None of the values below was calculated or measured; each is a machine-learned estimate of what the named method would yield. Some random noise has been added.

In ML-r2SCAN, the work of separation (relaxed, with the impurity staying on whichever surface gives the lower energy) associated with an interface holding a sheet density of 1.1e15 Mn atoms per cm² between Tl(0001) and rock salt-type TiC(001) (remark: not checked against measurements) is about 1.9 J/m².
For reference, the ML-r2SCAN relaxed separation work (lower of the values for leaving the impurity on the film or on the substrate) for an overlayer of Ir(001) on ZrSiO4(100) (zircon structure) with F at a dose of 1.0e15 cm^-2 at the buried interface (remark: not checked against measurements) is 0.9 J/m2.
The entry for Sr(001) in contact with Ti-ended Ti5Si3(0001) (Mn5Si3 structure) across an interface containing an amount of Cl equivalent to 1.50 ML (remark: not checked against measurements) records the ML-r2SCAN work of adhesion (energy per area to part the interface into relaxed surfaces, leaving the impurity where the energy is lower) as 0.4 J/m2.
Property: relaxed separation work (lower of the values for leaving the impurity on the film or on the substrate); system: Sn(100) in contact with MoO2(010) (tugarinovite structure) across an interface containing 5.6 atoms/nm² of C (remark: not checked against measurements); ML-r2SCAN value: about 0.31 J/m2.
For the work of separation (relaxed, with the impurity staying on whichever surface gives the lower energy) for Ru(0001) deposited over an amount of O equivalent to 0.43 ML on HfO2(-111) (baddeleyite structure) (remark: this method failed a lab check: a work of adhesion's change between two substrates), the ML-r2SCAN+rVV10 value is about 1.4 J/m2.
